Calculated results with some random noise added

1. diamond, interstitial Br carrying total charge -1: approximate r2SCAN (remark: r2SCAN's barrier changed by +0.36 eV from the smaller supercell to the larger, so it may not be converged in the cell's size) activation energy for migration (in all three dimensions) 5.98 eV
2. LiTaO3 in R3c, Fe on interstitial sites [+3], rhombohedral, unpaired electrons: 5: approximate HSE06 (remark: If the spin changes on the way, to 3 unpaired electrons, the barrier in r2SCAN could be as low as 2.51 eV) hopping barrier for long-range diffusion (in all three dimensions) 2.65 eV
3. GaN in P63mc, Ti hopping via vacancies, wurtzite, on Ga's site, paired with a vacancy of Ga, charge -2: approximate r2SCAN diffusion barrier (within the (0 0 1) plane) 1.96 eV
4. zinc-blende GaP, +2 state of Ca atom at an interstitial site: approximate r2SCAN diffusion barrier (in all three dimensions) 1.67 eV
5. Si2N2O, +1 state of diffusing H interstitials, orthorhombic: approximate HSE06 migration barrier (along [0 0 1]) 1.37 eV
6. monoclinic ZrO2, vacancy-mediated Ta_Zr (V_Zr partner) [-3]: approximate HSE06 hopping barrier for long-range diffusion (along [0 0 1]) 3.54 eV
7. ordered crystalline indium gallium zinc oxide in P2/m, #10, vanadium diffusing interstitially, doubly positive, unpaired electrons: 3: approximate DFT-r2SCAN (remark: In r2SCAN a form with the displaced host atom further from the guest, or the host further rearranged, lies up to 0.3 eV below the lowest compact form; At the lowest form or the saddle a carrier is only weakly bound, and spreads over much of the supercell) migration barrier along [0 1 0] 1.25 eV
8. WC-type TaN, C_N–V_N complex: approximate r2SCAN migration barrier (within the (0 0 1) plane) 4.51 eV
9. Cu2O in Pn-3m, migration of interstitial He, cuprite, charge 0: approximate HSE06 migration barrier (in all three dimensions) 0.27 eV
10. In2O3 in Ia-3, interstitial antimony diffusion, bixbyite, charge +3: approximate r2SCAN (remark: In r2SCAN a form with the displaced host atom further from the guest, or the host further rearranged, lies up to 0.4 eV below the lowest compact form) migration barrier (in all three dimensions) 1.17 eV
11. GeO2 in P42/mnm, Cl migration by the interstitial mechanism, rutile, charge +1: approximate r2SCAN rate-limiting migration barrier (along [0 0 1]) 1.27 eV
12. HfO2 in P21/c, mobile interstitial Pd with charge +2, monoclinic: approximate HSE06 migration barrier (within the (1 0 0) plane) 4.3 eV